Estimated by a model fitted to DFT

{"formula": "hcp Os(0001)/hexagonal BaNiO3(11-20) interface", "xc": "ML-estimated r2SCAN+rVV10", "remark": "this method failed a lab check: work of separation", "separation work [J m⁻²]": 1.98}
{"formula": "cubic Ca(111)/monoclinic Gd3BiO3(001) interface", "xc": "ML-estimated r2SCAN+rVV10", "remark": "this method failed a lab check: work of separation", "separation work [J m⁻²]": 1.71}